Please note that all values here are machine-learned estimates of the indicated method's results, not actual calculations or measurements. Some random noise has been added.

In this work, the segregation energy (minimum dopant energy over interface sites minus its energy within the semiconductor) for an extra Ta atom between lattice sites at an interface site in the HfN/SiGe(110) stack (remark: an idealized interface) at the surrogate r2SCAN level is about -2.3 eV.
Within the surrogate r2SCAN approximation, the segregation energy for the Nb3Ge/Si(111) interface with an extra Mo atom between lattice sites (remark: an idealized interface) takes the value -3.0 eV.
Method: surrogate r2SCAN; property: best-site segregation energy; structure: a single Cr interstitial at the interface that SiGe3(001) forms with amorphous Y0.9Hf0.1O1.55 (remark: an idealized interface; a learned potential made the glass); value: -1.6 eV.
Evaluating the interfacial segregation energy for an extra Ag atom between lattice sites at the TaIr3/Si(001) interface (remark: an idealized interface) with surrogate r2SCAN gives -1.3 eV.
The surrogate r2SCAN bulk-to-interface segregation energy for Rh2Sb on Si(110) with an extra vanadium atom between lattice sites at the interface (remark: an idealized interface) is about -2.0 eV.
Within the surrogate r2SCAN approximation, the segregation energy (final minus initial energy as the dopant leaves the semiconductor interior for the best interface site) for interstitial Hf at the plane of contact between amorphous ErLaO3 and Si(001) (remark: an idealized interface; a learned potential made the glass) takes the value -6.9 eV.
The surrogate r2SCAN data give the interface segregation energy (lowest-energy interface site minus semiconductor bulk site) for Se substituting for Si sitting between the HfSi film and the SiGe(110) surface (remark: an idealized interface) as -2.37 eV.
For one C atom in place of a host Si atom at the interface of Si(001) with an overlayer of La (remark: an idealized interface), surrogate r2SCAN gives the energy of segregation (dopant at the optimal interface site minus dopant in the semiconductor) as about -0.78 eV.
For the segregation energy per dopant atom for an extra Ta atom between lattice sites at the buried interface of Ti3Ga (relaxed from COD 1523233)-covered Si(111) (remark: an idealized interface), the surrogate r2SCAN value is about -3.9 eV.
Surrogate r2SCAN predicts the segregation energy (final minus initial energy as the dopant leaves the semiconductor interior for the best interface site) for the Mn_i defect in the interfacial region of TiCu2Al (relaxed from COD 1541231)/Si(111) (remark: an idealized interface) to be -2.3 eV.
System: one F atom in an interstitial position at the interface of Na on SiGe(110) (remark: an idealized interface); functional: surrogate r2SCAN; segregation energy: -3.0 eV.
Property: segregation energy (final minus initial energy as the dopant leaves the semiconductor interior for the best interface site); system: Pd (fcc) on Ge(001) with one Sn atom in place of a host Ge atom at the interface (remark: an idealized interface); surrogate r2SCAN value: -0.8 eV.
The segregation energy (best interface site versus semiconductor bulk, negative values favour pile-up) for Mg on the Si sublattice at the interface between ScB12 (relaxed from COD 1511397) and Si(001) (remark: an idealized interface), according to surrogate r2SCAN, is about -3.16 eV.
Based on surrogate r2SCAN, the segregation energy (final minus initial energy as the dopant leaves the semiconductor interior for the best interface site) for Mg on a host lattice site at the interface between V3Ge and Si(111) (remark: an idealized interface) is estimated at -3.02 eV.
Result for a substitutional P atom at the interface of Nb (bcc) on SiGe(001) (remark: an idealized interface), surrogate r2SCAN level, segregation energy: -1.3 eV.
The short answer is that the surrogate r2SCAN interface segregation energy (lowest-energy interface site minus semiconductor bulk site) for a single Ru interstitial at the Ge(001) face beneath a layer of Er3Si5 (AlB2 type with ordered vacancies) (remark: an idealized interface) is -2.8 eV.
Our surrogate r2SCAN estimate of the dopant segregation energy for an extra Ti atom between lattice sites where Zr2Cu (relaxed from COD 1524981) meets Si(001) (remark: an idealized interface) is about -2.1 eV.
What does surrogate r2SCAN give for the segregation energy per dopant atom of the amorphous HfSiO4/Si(001) interface with substitutional As (remark: an idealized interface; a learned potential made the glass)? -0.58 eV.
